Surrogate-model predictions for materials that may not exist:

We ran ML-r2SCAN on Rh2SiAg5 in Pbam and found that its plasma frequency ωp is 4.2 eV.

We ran ML-r2SCAN on orthorhombic Y3Pt3InHf2 intermetallic in Amm2 and found that its plasma frequency ωp is 3.1 eV.